Task: estimate the ML-r2SCAN+rVV10 result for RbRhSe2 (space group R-3m).
Answer: valence-band hole effective mass 1.4 m_0

Q: What does ML-r2SCAN+rVV10 give for NaNpH₂Cl₈ (space group P1̄)?
A: The valence-band hole effective mass is 16 m_0.

Q: What does ML-r2SCAN+rVV10 give for BiMnTe₂Cl (space group C2/m)?
A: The valence-band hole effective mass is 0.7 m_0.

Task: estimate the ML-r2SCAN+U result for Ni₅SnOs₂Pt₆O₂₄ (space group P2₁2₁2).
Answer: valence-band hole effective mass 5 m_0

Task: estimate the ML-r2SCAN result for ZnCoSnF₆ (space group P312).
Answer: valence-band hole effective mass 1.8 m_0

Q: What does ML-r2SCAN+U give for MgZnCuMnHf₄O₁₂ (space group P1)?
A: The valence-band hole effective mass is 15 m_0.

Q: What does ML-r2SCAN give for Fr2IF7 (space group C2/c)?
A: The valence-band hole effective mass is 20 m_0.

Task: estimate the ML-r2SCAN+rVV10 result for C7H7ClO2Mo (space group P21/c).
Answer: valence-band hole effective mass 14 m_0

Q: What does ML-r2SCAN give for Ag₃RuO₄ (space group P1̄)?
A: The valence-band hole effective mass is 3.0 m_0.

Task: estimate the ML-r2SCAN result for Tl2SrAs2O7 (space group C2).
Answer: valence-band hole effective mass 2.7 m_0

Q: What does ML-r2SCAN+rVV10 give for CsInCl₄ (space group I4₁/a)?
A: The valence-band hole effective mass is 10 m_0.

Q: What does ML-r2SCAN, averaged at 300 K, over all directions give for Ca₂BiCrO₆ (space group Cmc2₁)?
A: The avg. m_h* is 11 m_0.

Q: What does ML-r2SCAN give for RbFr₃(SeO₄)₂ (space group P3̄m1)?
A: The valence-band hole effective mass is 11 m_0.

Task: estimate the ML-r2SCAN+rVV10 result for C₄H₉N₇ (space group P2₁/m).
Answer: valence-band hole effective mass 7 m_0

Task: estimate the ML-r2SCAN+rVV10 result for CoCr₂SeS₃ (space group Imm2).
Answer: valence-band hole effective mass 1.2 m_0

Task: estimate the ML-r2SCAN+rVV10 result for NaPb₂BiSe₄ (space group P1̄).
Answer: valence-band hole effective mass 0.4 m_0